Estimated by a model fitted to DFT

estimated DFT-HSE06 run on wurtzite GaN [P63mc], Ti_Ga–C_N complex finished: E_b (positive if bound) for neutral defects = 2.82 eV
ML-predicted DFT-HSE06 run on 3C-SiC, N_i diffusion, charge state +3 finished: migration barrier = 2.59 eV
estimated DFT-HSE06 run on tetragonal ZrO2, migration of the Cd_Zr–V_Zr pair, charge state -6 finished: migration barrier = 2.55 eV
ML-DFT-HSE06 run on theta-Al2O3 [C2/m], Ca on Al's site next to interstitial N finished: E_b (positive if bound) for neutral defects = 2.42 eV